Values estimated by a neural network.

Within ML-DFT-r2SCAN, AgCu2Pt2 (Immm, No. 71) is found to have an interband ε2 (1.5 eV) of 25.8.
Ag2F6Li (P4/m, No. 83) was studied in ML-DFT-r2SCAN, where its states at Fermi level equals 0.216 per eV per atom.
Within ML-DFT-r2SCAN, La2Pd6Ta (P3) is found to have an absorption of a small sphere in water (700 to 1350 nm) of 5.02 μm²/μm³.
Within ML-r²SCAN+rVV10, CoH24N4O10Pt28 (P-1, No. 2) is found to have an estimated least direct gap of 0.58 eV.